Estimates, from a fitted model

Columns: ML-estimated C11 [GPa]; ML-estimated formation enthalpy [eV/atom]; ML-estimated Debye temperature [K]
Co1.8Sn0.98Zn0.02: 243, -0.03, 343
Sr5P3XeF3: 93, -2.4, 279
Ho2ZrFe2: 108, -0.11, 233
Be0.95Zn0.05O: 398, -3.1, 1081
Mo3Sn7: 174, -0.04, 267
Al0.08Nb0.92: 249, -0.08, 276
Cr0.8W0.2: 404, 0.06, 517
Cl2(SeO3)3: 35.2, -0.61, 214
Mo0.1Ti0.9B1.97: 649, -1.0, 1126
Te0.75Se0.25: 31.6, -0.04, 153
NaSn4N5: 263, -0.08, 460
CsSrCl3: 46.8, -2.7, 185
CsCrI4: 23.1, -1.0, 104
NbAlCu3: 219, -0.18, 367
MgB2MoC3: 485, -0.17, 782
EuTi0.88Nb0.12O3: 309, -3.4, 516
H3LiCr2O8: 57, -1.5, 338
Ce0.2Lu0.8: 68, -0.09, 157
Zn4TeB6O12: 268, -2.3, 617
TmSi2PdCu2: 209, -0.62, 334
Na2Sc3Cl11: 39.4, -2.3, 230
Mn3As7: 135, -0.24, 345
CeCl3O12: 44.7, -0.69, 265
Zn0.6Mg0.4O: 204, -2.3, 491